Q: What does ML-r²SCAN give for the orthorhombic Hg₂Ag₃Pt₄(010) surface (#65)?
A: The work function φ is 4.47 eV.

Q: What does an ML model of a dielectric-dependent hybrid + SOC give for the BaTi₀.₇₅Hf₀.₂₅O₃/Ba₀.₅Ca₀.₅Zr₀.₂₅Hf₀.₇₅O₃ interface, pseudomorphic on La₀.₅Bi₀.₅ScO₃(001) (remark: this method failed a lab check)?
A: The conduction band discontinuity ΔEc (positive if higher in Ba₀.₅Ca₀.₅Zr₀.₂₅Hf₀.₇₅O₃) is 1.95 eV.

Q: What does ML-r²SCAN give for trigonal PbB₂O₃F₂ (#157)?
A: The mh* is 2.14 m_e.

Task: estimate the ML-r²SCAN result for GaN(10-10) contacted by ScAg₄.
Answer: interface energy 0.21 J/m2

Q: What does ML-r2SCAN+rVV10 give for La₀.₆₄Ba₀.₂₂Hf₀.₁₄O₁.₄₆ glass (remark: a learned potential made the glass)?
A: The ΔEf is -3.56 eV/atom.

Q: What does ML-r²SCAN give for SnSi22O44(PO4) (C2)?
A: The incompressibility is 40.7 GPa.

Task: estimate the ML-r²SCAN result for Cr2Ga6Se2S (P-6m2).
Answer: ħω_p 2.78 eV

Q: What does ML-r2SCAN+rVV10 with HSE06 band edges give for spinel ZnRh₂O₄(100) on a tetragonal ZnGa₂Te₄(100) substrate?
A: The valence band discontinuity ΔEv (positive if higher in ZnRh₂O₄) is -1.08 eV.

Q: What does ML-GGA-PBEsol give for the hexagonal AuTi₃Hf₂Sb₃(11-22) surface (#193)?
A: The work function φ is 4.07 eV.

Task: estimate the ML-r²SCAN result for one nickel and one ruthenium atom with their lattice sites swapped in triclinic Ru₉NiCu₂ (#1) (charge: 0).
Answer: formation energy of a close antisite pair -0.41 eV

Task: estimate the ML-PBEsol + SOC result for trigonal Tl₈Cs₁₆Po₂S (#164).
Answer: resistivity ρ at 300 K 130 μΩ-cm

Task: estimate the ML-r2SCAN+rVV10 with HSE06 band edges result for a cubic ScPd₃(100) contact on orthorhombic AlInN₂(100) [wurtzite (11-20)] (remark: this method failed a lab check).
Answer: Schottky barrier to the conduction band 0.77 eV